ML estimates for possibly hypothetical materials:

* melt-quenched amorphous ZnO-GeO2-SiO2-ZrO2 (molar ratio 44:24:18:14): ML-r2SCAN+rVV10 (remark: a learned potential made the glass) mass density ρ_m 4.6 g/cm^3
* P-6m2 NbN(10-10) on I4/mmm Sr2TiO4(001): ML-r2SCAN+rVV10 (remark: this method failed a lab check) ideal work of separation 0.6 J m⁻²